Surrogate-model predictions

ML-predicted r2SCAN+rVV10 gives the TiSe2(0001) (P-3m1)/K2PtCl6(111) (Fm-3m) interface (remark: this method failed a lab check: work of separation) a work of separation of 0.26 J/m².

ML-predicted r2SCAN+rVV10 gives Fm-3m Pt(111) on P42/mnm MnF2(110) (remark: this method failed a lab check: work of separation) a work of separation of 0.69 J/m².

ML-predicted r2SCAN+rVV10 gives Fddd Sc2Se3(001) on P-4m2 AlGaAs2(100) [zincblende (110)] a work of separation of 1.22 J/m².

ML-predicted r2SCAN+rVV10 predicts that the Co2FeGa(111) (Fm-3m)/Bi(0001) (R-3m) interface has a work of separation of 1.81 J/m².

ML-predicted r2SCAN+rVV10 gives the ScPt(111) (Pm-3m)/PdSb2(111) (Pa-3) interface a work of separation of 2.93 J/m².

ML-predicted r2SCAN+rVV10 gives the MnTe(10-10) (P63/mmc)/LaAlO3(110) (Pm-3m) interface a work of separation of 0.47 J/m².

ML-predicted r2SCAN+rVV10 predicts that R-3m LaCuO2(01-12) on I4/mmm Ba2PbO4(112) has a work of separation of 1.3 J/m².

ML-predicted r2SCAN+rVV10 predicts that K(110) on SiO2(100) (rutile structure) (remark: this method failed a lab check: a work of adhesion's change between two substrates) has a work of separation of 0.78 J/m².

ML-predicted r2SCAN+rVV10 predicts that Pt(111) deposited on Ti-terminated Ti3SiC2(0001) (remark: this method has passed no lab check, and failed one on pairs that react) has a work of separation of 6.2 J/m².

ML-predicted r2SCAN+rVV10 predicts that Pd(111) deposited on V2O5(001) (remark: this method failed a lab check: a work of adhesion's change between two substrates) has a work of separation of 0.8 J/m².

ML-predicted r2SCAN+rVV10 predicts that NiAl(110) deposited on Sr-terminated SrSnO3(010) (remark: this method failed a lab check: a work of adhesion's change between two substrates) has a work of separation of 1.13 J/m².

ML-predicted r2SCAN+rVV10 gives the TaSe3(001) (P21/m)/NiS(11-20) (R3m) interface a work of separation of 0.46 J/m².